Estimates, from a fitted model

Columns: ML-estimated thermal conductivity κ [W/(m K)]; ML-estimated atomic volume Ω [Å³]; ML-estimated enthalpy of formation [eV/atom]; ML-estimated shear modulus μ [GPa]
K3Sb1.62Bi0.38Cl9 0.46, 30, -1.5, 7.6
Cd2GeS4 1.8, 23, -0.67, 18.1
Er3Mg0.4Zn0.1SiS7 1.1, 20, -1.9, 34.6
HoIr10Mo2 30, 15.0, -0.35, 177
Yb3Ag3P4O16 2.8, 12.6, -2.7, 41.8
Cs2LiBiBr6 0.27, 35, -1.5, 8.3
Al2Zn2CdTe4S2 1.4, 27, -0.73, 21.3
Ga0.95B0.05N 34, 11.2, -0.73, 121